At the ML-r²SCAN level, Ni2Ir2V in C2/m shows a hyperbolic spectral bandwidth Δ(ħω) of 0.000 eV.
At the ML-r²SCAN+rVV10 shifted to the HSE06 gap level, AgBiLa₂O₅ in No. 5 shows an α_dir(589 nm) of 0.0 per μm.
At the ML-r²SCAN shifted to the HSE06 gap level, Ga2AlP3 in Cmc21 shows a predicted energy difference ΔE (absorption onset minus band gap) of 0.616 eV.
At the ML-HSE level, CdIr₂Se₄ in No. 164 shows a predicted direct gap Eg^dir of 1.18 eV.
At the ML-r²SCAN with HSE06 band edges level, a Hf₂Ga/gallium nitride (0001̄) Schottky contact (remark: this method failed a lab check) shows a hole Schottky barrier of 2.65 eV.
At the ML-r²SCAN+rVV10 level, PRbS₄Sr in No. 11 shows a volume of 26.4 Å^3/atom.
According to ML-r²SCAN, C₂Hf₄SiSn in No. 187 has a negative ratio of transverse to axial strain of 0.231.
According to ML-r²SCAN, against HSE06's band edges, a Zr dopant on a Nb site in bismuth orthoniobate (BiNbO₄) in No. 52 has a deepest defect level measured from the nearest band edge of 0.82 eV.